At the ML-r2SCAN meta-GGA level, YMgGa4 [P4/mmm] shows an interband contribution to ε_2 at 1 eV of 47.9. According to ML-r2SCAN meta-GGA, CuSbTe [P213] has an interband contribution to ε_2 at 1 eV of 41.2. At the ML-r2SCAN meta-GGA level, AsAg8Ga4 [Pa-3] shows an interband contribution to ε_2 at 1 eV of 62. According to ML-r2SCAN meta-GGA, Hf5Zr4 [P63/mcm] has an interband contribution to ε_2 at 1 eV of 40.6. At the ML-r2SCAN meta-GGA level, V5GeAs3 [P63/mcm] shows an interband contribution to ε_2 at 1 eV of 40.0. According to ML-r2SCAN meta-GGA, Ca2Ti4In3Si6Pt9 [F-43m] has an interband contribution to ε_2 at 1 eV of 13.0. At the ML-r2SCAN meta-GGA level, SrCo2Sb2 [I4/mmm] shows an interband contribution to ε_2 at 1 eV of 16.1. At the ML-r2SCAN meta-GGA level, V3Te [Pm-3n] shows an interband contribution to ε_2 at 1 eV of 38.0. According to ML-r2SCAN meta-GGA, ScPt2Zn [P4/mmm] has an interband contribution to ε_2 at 1 eV of 21.5. According to ML-r2SCAN meta-GGA, Ni5In3 [Cmmm] has an interband contribution to ε_2 at 1 eV of 41.1. According to ML-r2SCAN meta-GGA, RuRh5B4 [P-4] has an interband contribution to ε_2 at 1 eV of 36.9. According to ML-r2SCAN meta-GGA, Tb2Nb3B7Rh4C3 [P4/mbm] has an interband contribution to ε_2 at 1 eV of 30.3. At the ML-r2SCAN meta-GGA level, HfMoZn2In [Amm2] shows an interband contribution to ε_2 at 1 eV of 28.8. According to ML-r2SCAN meta-GGA, Ru2YIn [P4/mmm] has an interband contribution to ε_2 at 1 eV of 17.4. At the ML-r2SCAN meta-GGA level, La2Ir3ZnPd4 [P-4m2] shows an interband contribution to ε_2 at 1 eV of 40.0. According to ML-r2SCAN meta-GGA, TiAuPtRu [F-43m] has an interband contribution to ε_2 at 1 eV of 39.4. According to ML-r2SCAN meta-GGA, Mg3Sn3Ga8 [Immm] has an interband contribution to ε_2 at 1 eV of 79. At the ML-r2SCAN meta-GGA level, Ca2Te6HgB [R-3m] shows an interband contribution to ε_2 at 1 eV of 9.8. At the ML-r2SCAN meta-GGA level, SrYZn10 [Pmmm] shows an interband contribution to ε_2 at 1 eV of 24.2. At the ML-r2SCAN meta-GGA level, AgPd5Se8 [F-43m] shows an interband contribution to ε_2 at 1 eV of 27.0. At the ML-r2SCAN meta-GGA level, La2PdSn2 [C2/m] shows an interband contribution to ε_2 at 1 eV of 22.7. At the ML-r2SCAN meta-GGA level, Ta4WMn5 [P4/mmm] shows an interband contribution to ε_2 at 1 eV of 13.8. According to ML-r2SCAN meta-GGA, Ca2RhCo6 [P-3m1] has an interband contribution to ε_2 at 1 eV of 44.1. According to ML-r2SCAN meta-GGA, LaAgGa2 [Cmcm] has an interband contribution to ε_2 at 1 eV of 29.8. According to ML-r2SCAN meta-GGA, LuIrGa [P-62m] has an interband contribution to ε_2 at 1 eV of 46.4. At the ML-r2SCAN meta-GGA level, MoNi2Si2 [P4/mbm] shows an interband contribution to ε_2 at 1 eV of 28.2. According to ML-r2SCAN meta-GGA, Zn8Fe4Cu8Pt3Au [Pnma] has an interband contribution to ε_2 at 1 eV of 48.8. At the ML-r2SCAN meta-GGA level, Cs2Nb5H10Pd2 [P-6m2] shows an interband contribution to ε_2 at 1 eV of 15.1. At the ML-r2SCAN meta-GGA level, Pd2TaIr9 [P3m1] shows an interband contribution to ε_2 at 1 eV of 74. According to ML-r2SCAN meta-GGA, Ca2RhGa3 [P63/mmc] has an interband contribution to ε_2 at 1 eV of 26.3. At the ML-r2SCAN meta-GGA level, Ti5VZnCrCo3Ir [P-6m2] shows an interband contribution to ε_2 at 1 eV of 37.1. According to ML-r2SCAN meta-GGA, TaLa2B2 [I4/mmm] has an interband contribution to ε_2 at 1 eV of 31.1.